Machine-learning estimates, not calculations

{"formula": "hexagonal V2AlC(0001)/hexagonal Li3As(0001)", "xc": "estimated r2SCAN+rVV10", "remark": "this method failed a lab check: work of separation", "ideal work of separation [J m⁻²]": 1.8}
{"formula": "I4/mmm Gd2BiO2(101) on I4/mmm TiGa3(001)", "xc": "estimated r2SCAN+rVV10", "ideal work of separation [J m⁻²]": 1.7}
{"formula": "A15 Cr3Si(100)/CrB-type TaB(111)", "xc": "estimated r2SCAN+rVV10", "ideal work of separation [J m⁻²]": 4.8}
{"formula": "Pbcn Mo2C(111) on F-43m LiZnN(100)", "xc": "estimated r2SCAN+rVV10", "remark": "this method failed a lab check: work of separation", "ideal work of separation [J m⁻²]": 3.2}
{"formula": "trigonal Co2AlSi2(0001)/MAX-phase Zr2InN(0001)", "xc": "estimated r2SCAN+rVV10", "ideal work of separation [J m⁻²]": 4.2}
{"formula": "F-43m BeTe(100) on Fm-3m Ar(100)", "xc": "estimated r2SCAN+rVV10", "ideal work of separation [J m⁻²]": 0.1}
{"formula": "P6/mmm VB2(10-12) on Fm-3m Au(110)", "xc": "estimated r2SCAN+rVV10", "ideal work of separation [J m⁻²]": 3.2}
{"formula": "cubic KNiF3(100)/orthorhombic Bi2TeO6(010)", "xc": "estimated r2SCAN+rVV10", "ideal work of separation [J m⁻²]": 1.2}
{"formula": "C2/c Ba2ZnO3(001) on I4mm Pb2ZrTiO6(110) [perovskite (100)]", "xc": "estimated r2SCAN+rVV10", "ideal work of separation [J m⁻²]": 2}
{"formula": "tetragonal TiAl(101)/CsCl-type SmRh(111)", "xc": "estimated r2SCAN+rVV10", "ideal work of separation [J m⁻²]": 3.4}
{"formula": "cubic VH2(111)/rhombohedral Ba3As2O8(0001)", "xc": "estimated r2SCAN+rVV10", "remark": "this method failed a lab check: work of separation", "ideal work of separation [J m⁻²]": 0.4}
{"formula": "monoclinic Cu2SiSe3(010)/tetragonal CuAlS2(110)", "xc": "estimated r2SCAN+rVV10", "ideal work of separation [J m⁻²]": 1}
{"formula": "Fm-3m NbN(100) on Pm-3m HfRu(100)", "xc": "estimated r2SCAN+rVV10", "ideal work of separation [J m⁻²]": 5.1}
{"formula": "tetragonal ScPO4(110)/hexagonal AlN(11-20)", "xc": "estimated r2SCAN+rVV10", "ideal work of separation [J m⁻²]": 0.8}
{"formula": "V(110)–rock salt-structured KBr(110) interface", "xc": "estimated r2SCAN+rVV10", "remark": "this method failed a lab check: a work of adhesion's change between two substrates", "ideal work of separation [J m⁻²]": 0.6}
{"formula": "tetragonal MoSi2(101)/tetragonal LaOCl(001)", "xc": "estimated r2SCAN+rVV10", "remark": "this method failed a lab check: work of separation", "ideal work of separation [J m⁻²]": 0.3}
{"formula": "P213 CoSi(100) on P4/mmm TiAl(110)", "xc": "estimated r2SCAN+rVV10", "ideal work of separation [J m⁻²]": 3.5}
{"formula": "orthorhombic PbZrO3(001)/defect chalcopyrite ZnIn2Te4(001)", "xc": "estimated r2SCAN+rVV10", "ideal work of separation [J m⁻²]": 0.9}
{"formula": "hexagonal PtSn(10-10)/orthorhombic Bi2GeO5(110)", "xc": "estimated r2SCAN+rVV10", "remark": "this method failed a lab check: work of separation", "ideal work of separation [J m⁻²]": 1.3}
{"formula": "α2-Ti3Al(20-21)/hexagonal Mg(0001)", "xc": "estimated r2SCAN+rVV10", "ideal work of separation [J m⁻²]": 2.4}
{"formula": "cubic ScSe(100)/hexagonal LaCu2(10-10)", "xc": "estimated r2SCAN+rVV10", "ideal work of separation [J m⁻²]": 1.5}
{"formula": "Pm-3m ZrIr3(100) on Pnma CaTiO3(010)", "xc": "estimated r2SCAN+rVV10", "remark": "this method failed a lab check: work of separation", "ideal work of separation [J m⁻²]": 2.9}
{"formula": "monoclinic BiO2(111)/SiO2(110) (I-42d)", "xc": "estimated r2SCAN+rVV10", "ideal work of separation [J m⁻²]": 2.2}
{"formula": "rhombohedral MoS2(0001)/orthorhombic LaGaO3(001)", "xc": "estimated r2SCAN+rVV10", "ideal work of separation [J m⁻²]": 0.4}